Approximate values from a learned model for known or invented materials (not first-principles results)

Calculations on SnO2(110) (rutile type) covered by Ru(0001) with ML-r2SCAN+rVV10 with HSE06 band edges yield an n-type barrier height of 0.0 eV.

Calculations on a-TiSiSrON (17.4 at.% Ti, 16.2 at.% Si, 5.9 at.% Sr, 35.7 at.% O and 24.8 at.% N) with ML-r2SCAN with HSE06's shift (remark: a learned potential made the glass; this method failed a lab check) yield a predicted Tauc gap of 3.4 eV.

Calculations on BeB10C4 [C2] with ML-r²SCAN yield a static dielectric constant of 10.

Calculations on interstitial Se in SrZnSe2 [Pmn21] with ML-r2SCAN+rVV10 with HSE06 band edges (remark: further charges may be stable) yield a trap level E_t − E_v (0/1-) of 1.6 eV.

With ML-r2SCAN with HSE06 band edges, we obtain for a hafnium atom occupying a scandium lattice site (Hf_Sc) in Ba2Sc2(B2O5)(BO3)2 [C2/c, #15] (remark: further charges may be stable) a trap level E_t − E_v (0/1-) of 5.0 eV.

With ML-r²SCAN, we obtain for Ca2C3 [I4cm] (temperature: 300) an isotopically pure average lattice thermal conductivity at room temperature (r2SCAN, BTE) of 5 W/(m K).

With ML-r²SCAN, we obtain for the (110) surface of LaIr3Ge2 [Imma] a ΔE_H* (r2SCAN) of -1.0 eV.

With ML-r2SCAN+rVV10 with HSE06 band edges, we obtain for a Zr2Ni(211) contact to hexagonal GaN(10-10), lattice match 3 (remark: this method failed a lab check) an n-type barrier height of 0.9 eV.

Calculations on Ge and Pt on each other's sites in Cs2Ge2PtPb [P213] (charge: 0) with ML-r²SCAN yield an energy required to interchange two atoms on nearby lattice sites of 1.3 eV.

Calculations on the Mn24Mg7PtO32 (20-1) surface [C2/m, #12] with ML-r²SCAN yield a surface energy of 0.9 J/m2.

Calculations on a tellurium vacancy (V_Te) in NaTlGa2Te4 [I422, #97] with ML-r2SCAN+rVV10 with HSE06 band edges (remark: further charges may be stable) yield a trap level E_t − E_v (0/1-) of 1.1 eV.

With ML-HSE06, we obtain for the K7Y7MgBe7BiF47 (110) surface [P-1, #2] (from the bulk band edges) a VBM depth below vacuum of 9.1 eV.